Machine-learning estimates, not calculations

When the (Al$_\text{Hf}$–O$_\text{i}$) defect complex in o-HfO$_{2}$ in Pca2$_{1}$, orthorhombic is calculated with ML-predicted DFT-HSE06, the binding energy of the complex (positive means attraction) for Al$_\text{Hf}^{0}$ + O$_\text{i}^{0}$ ⇌ (Al$_\text{Hf}$–O$_\text{i}$)$^{0}$ is 1.07 eV.

We ran ML-DFT-HSE06 on F on O's site next to S on O's site in HfSiO4 in I41/amd and found that its binding energy of the complex (positive means attraction) for F$_\text{O}^{+}$ + S$_\text{O}^{4+}$ ⇌ (F$_\text{O}$–S$_\text{O}$)$^{5+}$ is -1.19 eV.